Surrogate-model predictions

surrogate HSE06 run on quartz (SiO2) (space group P3221), Sn at a Si site paired with a V_Si vacancy (remark: shallow levels aren't counted) finished: transition level for -1/-2 relative to the VBM = 4.95 eV
estimated HSE06 run on bixbyite In2O3, Zn on In's site next to interstitial Mn (remark: shallow levels aren't counted) finished: ε(+2/+1) referenced to the valence band edge = 1.9 eV
ML-HSE06 run on baddeleyite-type HfO2, Cu on Hf's site next to F on O's site (remark: shallow levels aren't counted) finished: 0/-1 level relative to the VBM = 1.66 eV
estimated HSE06 run on HfZrO4 (space group Pc), As on O's site next to a vacancy of O, an ordered alloy (remark: shallow levels aren't counted) finished: location of ε(-1/-3) above the valence band edge = 5.23 eV